crystal, space group, system, functional, specific surface energy [J m⁻²]
Mg8ZnN6, P63/mcm, (0001) surface, ML-DFT (r2SCAN), 1.24
Pd3In4O8, P21/c, (001) surface, ML-r2SCAN+U, 1.20
Ru2PdPt8, "C2/m, #12", (0 0 1) facet, ML-DFT (r2SCAN), 1.83
SnGeO2F4, "P-1, #2", (1 -1 0) facet, ML-DFT (r2SCAN), 0.60
Ag3Sn2Ru, "P63/mmc, #194", (20-21) facet, ML-DFT (r2SCAN), 0.92
La2Y3Pt2, "C2/m, #12", (1 0 4) facet, ML-DFT (r2SCAN), 0.90
Sr2In12Te9Pd4S9, C2/m, (11-2) surface, ML-r2SCAN+rVV10, 0.55
TbReCo, "Imma, #74", (1 0 0) facet, ML-DFT (r2SCAN), 2.06